A fitted model's guesses for materials that may not exist

When a film of Zr3Si2 on SiGe (001) is calculated with ML-r²SCAN, the interface energy is 0.78 J/m². We ran an ML model of a dielectric-dependent hybrid+SOC on the β-Ga1.25Al0.75O3/β-AlGa0.5In0.5O3 interface (substrate: β-Al0.5Ga1.5O3(010)) (remark: this method failed a lab check) and found that its hole barrier from the first layer into the second is 0.03 eV. We ran ML-r²SCAN on a single Pt ↔ Rh site swap in Rh2PtZn in I-4m2 (charge: 0) and found that its energy to exchange two nearby atoms is -0.02 eV. When Ba3La3SmEr3Ru2O18 in P2_1/c is calculated with ML-r²SCAN, the mean electron mass is 8.5 electron masses. We ran ML-RPBE on the ordered AlSb0.5As0.5 (100) surface in Pna2_1 and found that its adsorption energy of CO by RPBE is -0.41 eV. When vanadium replacing Hf in Ca2HfO4 in Pbam is calculated with ML-HSE (remark: further charges may be stable), the transition level above valence band (0/-1) is 3.08 eV. We ran an ML model of a dielectric-dependent hybrid+SOC on SrTiO3/Sr0.5Ca0.5Sn0.25Ti0.75O3 on Ca0.5Pb0.5Sn0.5Ti0.5O3(001) (remark: this method failed a lab check) and found that its hole barrier from the first layer into the second is 0.39 eV. We ran ML-r²SCAN on amorphous aluminum lanthanum magnesium oxide (La/(Al+La+Mg) = 0.32, Mg/(Al+La+Mg) = 0.13) (remark: a learned potential made the glass) and found that its static dielectric constant is 14.2. We ran ML-r2SCAN+rVV10 on amorphous Se-In-Te-As (13 at.% In, 13 at.% Te and 5 at.% As, balance Se) (remark: a learned potential made the glass) and found that its Young's modulus is 19.1 GPa. When Nb2VCr6Ni3O27 in P2_1 is calculated with ML-r²SCAN, the mean electron mass is 10.6 electron masses. We ran ML-r2SCAN+rVV10 on amorphous aluminum magnesium germanium silicon oxide (Mg/(Al+Mg+Ge+Si) = 0.2, Ge/(Al+Mg+Ge+Si) = 0.11, Si/(Al+Mg+Ge+Si) = 0.08) (remark: a learned potential made the glass) and found that its formation energy is -2.95 eV/atom. We ran ML-r²SCAN on the TiV2O4 (11-1) surface in P1 and found that its surface energy is 1.42 J/m². We ran ML-HSE06 on a learned potential's paths on migration of the C interstitial in Al3C2N in P-6m2 (ion charge: 3, path: the easiest) and found that its migration barrier is 1.01 eV. We ran ML-r2SCAN with hybrid band edges on amorphous Ta0.7Ga0.3O2.2 on an InAlAs2 substrate (remark: a learned potential made the glass; this method failed a lab check) and found that its electron barrier is 1.11 eV. When RuWO5 in P-3m1 is calculated with ML-r2SCAN+U+rVV10, the bulk modulus is 79 GPa. When Dy vacancy migration in Dy3TaO7 in Cmcm (ion charge: 3, path: the easiest) is calculated with ML-HSE06 on a learned potential's paths, the migration barrier is 2.35 eV.